Estimates for ideal, clean interfaces

Task: estimate the surrogate r2SCAN+rVV10 result for tetragonal Nb4N5 (100) with a cubic TiW (100) [bcc (100)] overlayer.
Answer: separation work 4.03 J/m^2

Q: What does surrogate r2SCAN+rVV10 give for tetragonal YVO4 (110) with a tetragonal W5Si3 (100) overlayer (remark: this method failed a lab check: work of separation)?
A: The separation work is 1.24 J/m^2.

Q: What does surrogate r2SCAN+rVV10 give for Cmcm NiB(111) on Cmcm ScGe(001)?
A: The separation work is 2.57 J/m^2.

Q: What does surrogate r2SCAN+rVV10 give for cubic BaO (100) with a cubic Co2MnSi (110) overlayer (remark: this method failed a lab check: work of separation)?
A: The separation work is 0.8 J/m^2.

Task: estimate the surrogate r2SCAN+rVV10 result for tetragonal Ta5Ge3 (110) with a cubic Nb3Sn (100) overlayer.
Answer: separation work 4.01 J/m^2

Task: estimate the surrogate r2SCAN+rVV10 result for rhombohedral CdCN2 (01-12) with a hexagonal ZrNi3 (0001) overlayer (remark: this method failed a lab check: work of separation).
Answer: separation work 1.47 J/m^2

Q: What does surrogate r2SCAN+rVV10 give for rhombohedral BaTiO3 (11-20) with a cubic BeS (110) overlayer?
A: The separation work is 1.21 J/m^2.

Q: What does surrogate r2SCAN+rVV10 give for orthorhombic ScAlN2 (010) [wurtzite (10-10)] with a cubic LuS (100) overlayer (remark: this method failed a lab check: work of separation)?
A: The separation work is 1.34 J/m^2.

Task: estimate the surrogate r2SCAN+rVV10 result for cubic SrO (100) with a cubic Ti3AlN (100) overlayer (remark: this method failed a lab check: work of separation).
Answer: separation work 1.05 J/m^2

Task: estimate the surrogate r2SCAN+rVV10 result for the polar orthorhombic hafnia-structured HfO2 (110)/Cr (110) interface (remark: this method failed a lab check: a work of adhesion's change between two substrates).
Answer: ideal work of separation (W_sep) 2.32 J/m^2

Task: estimate the surrogate r2SCAN+rVV10 result for rhombohedral Ni3C (10-14) with an orthorhombic TaB (010) overlayer.
Answer: separation work 5.74 J/m^2

Task: estimate the surrogate r2SCAN+rVV10 result for cubic ZnS (110) with a cubic MgSe2 (100) overlayer.
Answer: separation work 0.39 J/m^2